compound & space group & case & theory & remark & result \\
\hline
Hf$_{3}$ZrO$_{8}$ & I$\bar{4}$2m, no. 121 & lutetium-on-hafnium substitution & ML-hybrid DFT (HSE06) & further charges may be stable & ε(0/-) − E$_{v}$ 0.68 eV \\
Cr$_{2}$AlC(0001)/cubic CdSe(110) stack & - & - & ML-r²SCAN+rVV10 & this method failed a lab check & work of separation W$_{sep}$ 2.32 J/m2 \\
BeLaCuSbO$_{6}$ & P2$_{1}$, no. 4 & - & ML-r²SCAN+U & without LO-TO splitting & maximum zone-center phonon frequency (no LO-TO splitting) 818 cm⁻¹ \\
Ga$_{5}$TiRu$_{4}$ & P4/mmm, no. 123 & - & ML-DFT (r2SCAN) & - & predicted energy band gap 0.00 eV \\
cubic TbNi4Au (110) surface & F-43m & - & ML-DFT (r2SCAN) & - & r2SCAN-calculated hydrogen adsorption energy ΔE_H -0.89 eV \\
TiNiAl & Cmmm & - & ML-DFT (r2SCAN) & - & modulus of rigidity (G) 77 GPa \\
ZnS–MgS heterointerface, pseudomorphic on ZnS$_{0.5}$Se$_{0.5}$(001) & - & - & ML-HSE06+SOC & this method failed a lab check & electron barrier from ZnS into MgS 0.37 eV \\
BaNi2Cl2F4 & Pc & - & ML-DFT (r2SCAN) & - & conduction-band effective mass 17.2 m_0 \\
Tb$_{6}$Hf$_{4}$AsSe$_{9}$ & Cmmm, no. 65 & - & ML-DFT (r2SCAN) & 4f levels left out & predicted energy band gap 0.00 eV \\
Y$_{3}$InS$_{2}$ & Immm, no. 71 & - & ML-r²SCAN+rVV10 & - & modulus of rigidity (G) 46.4 GPa \\
PtSiSb & Pbca & Sn on Sb's site & ML-hybrid DFT (HSE06) & further charges may be stable & ε(0/-) − E$_{v}$ 0.00 eV \\
Pt$_{2}$Si/4H-SiC(000$\bar{1}$) Schottky contact & - & - & ML-DFT (r2SCAN) & - & interfacial energy 1.35 J/m2 \\
elemental silver & - & dilute-limit Hf incorporation & ML-DFT (r2SCAN) & - & heat of solution with respect to the pure elemental solute 0.55 eV \\
BaSr$_{3}$Cu$_{4}$ & P4/mmm, no. 123 & - & ML-DFT (r2SCAN) & - & free-carrier plasma frequency 4.10 eV \\
HfCu3 & Fm-3m & - & ML-hybrid DFT (HSE06) & - & predicted energy band gap 0.00 eV \\
Hf$_{3}$SnO$_{8}$ & Cmmm, no. 65 & - & ML-hybrid DFT (HSE06) & - & predicted energy band gap 4.82 eV \\
CuCrO$_{2}$(11$\bar{2}$0)/InGaO$_{3}$(0001) heterojunction & - & - & ML-r²SCAN+rVV10 with HSE06 band edges & - & hole barrier from CuCrO$_{2}$ into InGaO$_{3}$ 2.29 eV \\
Sn$_{3}$GeS$_{8}$ & P3$_{2}$21, no. 154 & - & ML-DD-RSH-CAM with spin-orbit coupling & - & predicted energy band gap 3.35 eV \\
monolayer WSi2N4 on NbS2 & - & - & ML-r²SCAN+rVV10 with HSE06 band edges & this method failed a lab check & n-type Schottky barrier height 2.39 eV \\
MnTe$_{2}$O$_{5}$ & P4$_{2}$/nbc, no. 133 & - & ML-DFT (r2SCAN) & without LO-TO splitting & maximum zone-center phonon frequency (no LO-TO splitting) 772 cm⁻¹ \\
Zr2NbFe3 & P63/mmc & - & ML-DFT (r2SCAN) & - & incompressibility 130 GPa \\
Lu$_{3}$AgO$_{6}$ & P$\bar{1}$, no. 2 & - & ML-DFT (r2SCAN) & - & conduction-band effective mass 1.58 m_0 \\
bilayer Ta2TiSe6 & - & - & ML-r²SCAN+rVV10 & this method failed a lab check & ideal work of separation 0.346 J/m2 \\
monolayer Bi2Te3 on Fe(110) & - & - & ML-r²SCAN+rVV10 with HSE06 band edges & this method failed a lab check & n-type Schottky barrier height -0.71 eV \\
amorphous C42Ti23La22Al13 oxide & - & - & ML-DFT (r2SCAN) & a learned potential made the glass & dielectric constant κ (static) 14.1 \\
La dissolved in Co at 600 K & - & - & ML-DFT (r2SCAN) & - & GB segregation free energy -1.98 eV \\
Ca$_{2}$AsI & R$\bar{3}$m, no. 166 & selenium-on-iodine substitution & an ML model of the study of a defect (r²SCAN, against HSE06's band edges) & further charges may be stable & energy of formation of the defect with the Fermi energy at the gap centre, in the growth limit that favours it 0.19 eV \\
caesium cadmium bromide & C2/c, no. 15 & - & ML-hybrid DFT (HSE06) & - & predicted energy band gap 3.72 eV \\
LaSr$_{3}$Bi$_{3}$ & R$\bar{3}$, no. 148 & - & ML-r²SCAN and r²SCAN+rVV10 & - & high-frequency dielectric constant ε$_{∞}$ 10.0 \\
In0.6875Al0.0625Ga0.25As/InAs on InP(001) & - & - & ML-HSE06+SOC & this method failed a lab check & hole barrier from In$_{0.6875}$Al$_{0.0625}$Ga$_{0.25}$As into InAs -0.13 eV \\
elemental tin & I4$_{1}$/amd, no. 141 & dilute-limit Cr incorporation & ML-DFT (r2SCAN) & - & heat of solution with respect to the pure elemental solute 0.97 eV \\
BL Sb$_{2}$AsS$_{2}$ & - & - & ML-r²SCAN+rVV10 & this method failed a lab check & ideal work of separation 0.388 J/m2 \\